We used a machine-learned model to estimate what the named method would give for every value below; these are not calculations or measurements. Some random noise has been added.

The complex binding energy (positive means attraction) for neutral pair from neutral constituents that ML-predicted HSE assigns to titanium at the hafnium position next to germanium at the hafnium position in hafnon (hafnium silicate) is about 0.7 eV.
Turning to Sn on Ti's site next to Te on O's site in anatase TiO2 (I41/amd), the ML-predicted HSE association energy for neutral pair from neutral constituents (positive if bound) amounts to 0.1 eV.
ML-predicted r²SCAN predicts the work of separation (relaxed separated slabs minus the joined interface, per unit area, with the impurity on its preferred side) for an interface holding 1/4 ML of C between silver (001) and Sr-ended orthorhombic perovskite-type strontium hafnate (010) (remark: not checked against measurements) to be 0.01 J/m².
The ML-predicted HSE result for the binding energy (isolated defects minus complex) for neutral pair from neutral constituents of a Cd–Ag defect pair (Cd_Ge–Ag_Ge) in Ge is 1.0 eV.
ML-predicted HSE puts the binding energy (positive if they attract) (between neutral defects) for a pair made of Co in an interstitial position and a vacant Ga site in zinc blende gallium phosphide (F-43m) at 4.8 eV.
Applied to the complex formed when a single Li interstitial joins a vacancy with two Sn on neighbouring lattice sites in diamond cubic silicon (remark: all defects neutral), ML-predicted HSE gives the interstitial-to-cluster binding energy as 1.1 eV.
Method: ML-predicted HSE; property: trap binding energy (last interstitial only, all species neutral, positive if trapped); structure: diamond cubic Si (Fd-3m, #227) containing a single Ta interstitial attached to the Sn2V cluster; value: 2.1 eV.
Modelling the complex formed by Re at a substitutional site and Li at a substitutional site (Re_Ge–Li_Ge) in α-Ge with ML-predicted HSE, one finds that the association energy for neutral defects (positive = bound) is about 1.74 eV.
Here the cluster binding energy (isolated neutral vacancy and dopants minus the neutral cluster) for a monovacancy with two Sn and one Mg substituted in its first shell in diamond-cubic Ge (Fd-3m) is given by ML-predicted HSE as 2.7 eV.
Using ML-predicted r²SCAN+rVV10, we find that the relaxed interfacial work of separation for silver (001) bonded to molybdenum disilicide-type tungsten disilicide (001) with O at a coverage of 0.91 ML in between (remark: this method has passed no lab check, and failed one on pairs that react) is 0.52 J/m².
ML-predicted r²SCAN interface segregation energy (lowest-energy interface site minus semiconductor bulk site) for the B-on-Ge substitution at the junction of Zr₅Si₃ and germanium (110) (remark: an idealized interface): -0.8 eV.
The short answer is that the ML-predicted r²SCAN segregation energy (final minus initial energy as the dopant leaves the semiconductor interior for the best interface site) for an interface between barium monogermanide (relaxed from COD 2311050) and silicon (111) containing substitutional Sn (remark: an idealized interface) is about -0.97 eV.
When the hydrogen–gold complex (H_i–Au_Ge) in diamond-cubic germanium is treated with ML-predicted HSE, the binding energy (neutral defects, isolated defects minus complex) is 0.9 eV.
For the binding energy Eb (neutral pair from neutral constituents, positive = bound) for Mg on the Sn site adjacent to Sb on the O site in tetragonal SnO, the ML-predicted HSE value is 0.1 eV.
The complex binding energy (isolated defects minus complex) for neutral defects for a palladium–palladium defect pair (Pd_i–Pd_i) in 2H-WSe2 (P6_3/mmc), according to ML-predicted HSE, is 0.78 eV.
For H_i–Nb_i in zinc-blende Si0.5Ge0.5 (F-43m, long-range-ordered alloy), the ML-predicted HSE E_bind (positive = bound) for neutral pair from neutral constituents is about 1.2 eV.
Q: What is the ML-predicted HSE binding energy (positive if they attract) (between neutral defects) for Mo on Si's site next to Ta on Si's site in diamond cubic Si (Fd-3m)? A: 2.89 eV.
The predicted association energy (neutral pair from neutral constituents, positive means attraction) for a Te–H defect pair (TeO–HO) in InGaZnO4 (P2/m, an ordered alloy), using ML-predicted HSE, is 0.4 eV.
